According to ML-DFT (r2SCAN), melt-quenched amorphous Ge$_{25}$Sb$_{16}$Te$_{13}$Se$_{46}$ (at.%) (remark: a learned potential made the glass) has a static dielectric constant ε$_0$ of 19.3.